Properties predicted by machine learning for real and hypothetical materials (not simulated directly).

## InAl<sub>3</sub>As<sub>4</sub>(102) surface (I-42m)
ML-r²SCAN results
ionization potential: 5.54 eV

## KBr(100) [Fm-3m]/WS<sub>2</sub>(0001) [P6<sub>3</sub>/mmc] interface
ML-r2SCAN+rVV10 with HSE06 band edges results
valence offset (film less substrate): -1.22 eV

## SrYAuTe3 (Cmcm)
ML-r2SCAN+rVV10 results
bulk modulus: 42.6 GPa

## amorphous Al<sub>0.6</sub>Si<sub>0.4</sub>N<sub>1.13</sub> gate dielectric on monolayer WS<sub>2</sub>
ML-r2SCAN with hybrid band edges results
remark: a learned potential made the glass; this method failed a lab check
electron barrier: 1.26 eV

## chalcopyrite zinc silicon nitride, F<sub>i</sub> defect
an ML model of the study of a defect (r2SCAN, against HSE06's band edges) results
remark: further charges may be stable
defect's formation energy in mid-gap, under the growth that favours it: 4.99 eV

## ScSn<sub>2</sub>/CdZnTe<sub>2</sub>(001)
ML-r²SCAN results
interface energy: -0.12 J/m²

## SnSb<sub>4</sub>O<sub>7</sub>(10-12) surface (P-3m1)
ML-r2SCAN+rVV10 results
surface energy: 0.22 J/m2

## LaLuO<sub>3</sub>(100) [Pnma]/RbH(100) [Fm-3m] interface, lattice match 2
ML-r2SCAN+rVV10 with HSE06 band edges results
valence offset (film less substrate): -0.80 eV

## Mn<sub>3</sub>TeO<sub>8</sub> (P-1), vacancy-mediated O self-diffusion, ion charge: -2, path: the easiest
ML-r2SCAN on a learned potential's paths results
migration barrier: 1.00 eV

## La7AcZr6N14 (R-3)
ML-r²SCAN results
estimated band gap: 0.00 eV

## Au<sub>2</sub>Hf<sub>2</sub>O<sub>5</sub>(110) surface (Pmn2<sub>1</sub>)
ML-r²SCAN results
surface energy: 0.90 J/m2

## barium zinc fluoride(112) surface (I4<sub>1</sub>/a), from the bulk band edges
ML-r²SCAN results
ionization potential: 8.45 eV

## LaCoGeN(101) surface (P4/nmm)
ML-r²SCAN results
adsorption energy of H by r2SCAN: -0.81 eV

## Cs<sub>3</sub>NpBeF<sub>9</sub> (P2<sub>1</sub>)
ML-r²SCAN results
electron effective mass: 48 m_e

## Ba3Y4O9 (R-3m)
ML-r2SCAN+rVV10 results
electron effective mass: 1.04 m_e

## Ca<sub>2</sub>Sb<sub>8</sub>W<sub>5</sub>Ti<sub>5</sub>Te<sub>30</sub> (P-1)
ML-r2SCAN+U results
electron effective mass: 1.57 m_e

## Ba3As4Pd7C5 (R-3m)
ML-r²SCAN results
plasma frequency: 3.02 eV

## Zn<sub>3</sub>Ga<sub>3</sub>HF<sub>16</sub>(001) surface (C222<sub>1</sub>), from the bulk band edges
ML-r²SCAN results
ionization potential: 10.06 eV

## LiBr(100) [Fm-3m]/Ba<sub>2</sub>PCl(10-14) [R-3m]
ML-r2SCAN+rVV10 results
remark: this method failed a lab check
work of separation: 0.51 J/m²

## potassium chromium(III) sulfate(2-1-11) surface (P-3)
ML-r2SCAN+U+rVV10 results
ionization potential: 7.34 eV

## junction between β-Ga<sub>0.75</sub>Al<sub>1.25</sub>O<sub>3</sub> and β-In<sub>0.5</sub>Al<sub>0.5</sub>GaO<sub>3</sub>, pseudomorphic on β-In<sub>0.25</sub>Ga<sub>1.75</sub>O<sub>3</sub>(010)
an ML model of a dielectric-dependent hybrid + spin-orbit coupling results
remark: this method failed a lab check
hole barrier from the first layer into the second: -0.23 eV

## MoDy<sub>2</sub>C<sub>2</sub>(10-11) surface (P6<sub>3</sub>/mmc)
ML-r²SCAN results
work function: 2.93 eV

## IrAuGaAlTe<sub>4</sub> (I-4), temperature: 300
ML-r²SCAN results
mean lattice thermal conductivity with one isotope of each element at 300 K by the Boltzmann equation in r2SCAN: 1.20 W/(m K)

## Ag<sub>2</sub>HgGe<sub>5</sub>Te<sub>3</sub>SO<sub>4</sub> (Pmn2<sub>1</sub>)
ML-DD-r2SCANH with spin-orbit coupling results
estimated band gap: 1.16 eV

## LiMnAl<sub>2</sub> (Fm-3m)
ML-r²SCAN results
resistivity at 300 K: 15.4 μΩ cm

## Y2NiRu (Amm2)
ML-r²SCAN results
plasma frequency: 2.55 eV

## MgCo3Si7 (R-3c)
ML-r²SCAN results
plasma frequency: 2.97 eV

## CrMoO<sub>4</sub>Cl (P-42m)
ML-r2SCAN+U results
remark: without LO-TO splitting
highest zone-center phonon: 931 cm-1

## P6/mmm NbAu2(10-11) on C2/m MnPS3(001)
ML-r2SCAN+rVV10 with HSE06 band edges results
remark: this method failed a lab check
electron barrier: 1.01 eV

## ZrCu<sub>5</sub>/diamond(111)
ML-r2SCAN with HSE06 band edges results
remark: this method failed a lab check
electron barrier: 4.11 eV

## lanthanum gallium garnet (Ia-3d), Se<sub>i</sub> defect
an ML model of the study of a defect (r2SCAN, against HSE06's band edges) results
remark: further charges may be stable
defect's formation energy in mid-gap, under the growth that favours it: 5.17 eV

## largely disordered BiZn electrode on amorphous ZrO<sub>2</sub>
ML-r²SCAN results
remark: a learned potential made the glass
unrelaxed work of separation: 0.60 J/m²